crystal & symmetry & system & method & VBM depth below vacuum [eV] \\
\hline
S$_{3}$ScY & Pnma, orthorhombic & (121)-oriented surface & ML-r²SCAN+rVV10 & 6.3 \\
As$_{2}$O$_{10}$S$_{5}$Sb$_{4}$ & C2/m, monoclinic & (40$\bar{3}$)-oriented surface & ML-r2SCAN & 6.1 \\
CuGaSe$_{4}$Sn & I$\bar{4}$, tetragonal & (310)-oriented surface & ML-r²SCAN+rVV10 & 5.5 \\
(10-1) CaYZnTaO6 surface & #7 & - & ML-r2SCAN & 6.1 \\